Surrogate-model predictions

formula, symmetry, case, functional, remark, result
ZrO2, P42/nmc, "vacancy-mediated Si diffusion, tetragonal, on Zr's site, paired with a vacancy of Zr, charge -4", ML-predicted r2SCAN, -, migration barrier 3.26 eV
4H-SiC, -, Al_C substitution next to P at a C site, surrogate HSE06, -, fixed-charge binding energy (q = +2) -0.11 eV
quartz (SiO2), P3221, Zn-on-Si substitution adjacent to a single Hf atom replacing Si, ML-HSE06, -, binding energy of the neutral pair 1.03 eV
zinc-blende GaAs, -, O substituting for As next to O in place of one As atom, ML-estimated HSE06, -, binding energy evaluated at mid-gap 0.56 eV
θ-Al2O3, -, single As atom replacing Al adjacent to Ca at a site normally held by Al, ML-predicted HSE06, -, fixed-charge binding energy (q = +2) 0.48 eV
β-Ga2O3, -, substitutional Mo on the Ga sublattice paired with substitutional Zn on the Ga sublattice, ML-HSE06, shallow levels aren't counted, position of the +2/+1 level above the VBM 1.75 eV
bulk 2H-WS2, -, Be atom occupying a W site next to P substituting for W, surrogate HSE06, -, charge-conserving binding energy for Be_W(0) + P_W(-1) → Be_W–P_W(-1) 0.51 eV
hexagonal GaN, -, first-neighbour pair formed by As on the Ga sublattice and substitutional Ag on the Ga site, estimated HSE06, shallow levels aren't counted, transition level for +2/+1 relative to the VBM 0.1 eV
YOF, -, "Pt_int carrying total charge 0, rhombohedral", ML-estimated r2SCAN, -, energy barrier for diffusion (excluding formation) 1.41 eV
rutile SnO2, P42/mnm, substitutional Si on the O sublattice paired with a missing Sn atom, ML-predicted HSE06, -, binding energy with the Fermi level at the valence band's top 5.95 eV
orthorhombic NiSi, -, interstitial F, surrogate r2SCAN, -, migration barrier 0.56 eV
zinc-blende CdTe, -, nearest-neighbour configuration of an extra O atom between lattice sites and one Ga atom in place of a host Te atom, ML-estimated HSE06, shallow levels aren't counted, energy of the +3/+1 transition above the valence band top 0.09 eV
β-Si3N4, -, Ga occupying one Si site directly beside the Ti_Si substitutional defect, surrogate HSE06, shallow levels aren't counted, -1/-2 thermodynamic level (from VBM) 4.27 eV
HfO2, Pca21, Si on Hf's site next to interstitial F, estimated HSE06, -, binding energy with pair and constituents neutral 0.88 eV
GaP (gallium phosphide), -, "interstitial vanadium diffusion, q=+1", ML-estimated r2SCAN meta-GGA, -, migration barrier 0.99 eV
InGaZnO4, P2/m, "1NN complex of a single O atom replacing In with one Ca atom in place of a host In atom, an ordered alloy", estimated HSE06, -, energy released by the reaction Ca_In(-1) + O_In(0) → Ca_In–O_In(-1) 0.63 eV
LiTaO3, R3c, "migration of interstitial bismuth, rhombohedral, charge +3", estimated r2SCAN, -, hopping barrier for long-range diffusion 2.09 eV
silicon, -, Ru in interstitial configuration [+2], ML-r2SCAN, -, hopping barrier for long-range diffusion 1.24 eV
hexagonal BN, -, Si at a B site paired with a Mn interstitial, estimated HSE06, -, neutral binding energy 2.22 eV
"Hf0.5Zr0.5O2 in hafnia's polar orthorhombic form, with Hf and Zr in alternate (001) planes", -, W on the Hf sublattice and Na at a site normally held by Zr side by side, estimated HSE06, -, association energy for Na_Zr(-3) + W_Hf(-3) → Na_Zr–W_Hf(-6) -0.99 eV
bixbyite In2O3, -, Be-on-In substitution with interstitial Cu as its nearest neighbour, ML-estimated HSE06, shallow levels aren't counted, +1/0 charge-state transition energy above the VBM 2.11 eV
zinc-blende ZnS, -, Ag on Zn's site next to Se on S's site, ML-predicted HSE06, -, binding energy associated with Ag_Zn(0) + Se_S(0) → Ag_Zn–Se_S(0) 0.39 eV
ZnSe, F-43m, "Ta(i) in the +2 charge state, zinc-blende", ML-estimated HSE06, -, migration barrier 1.41 eV
cubic diamond (carbon), -, defect pair of substitutional Sn and a vanadium interstitial defect, estimated HSE06, shallow levels aren't counted, transition level above valence band (0/-1) 4.37 eV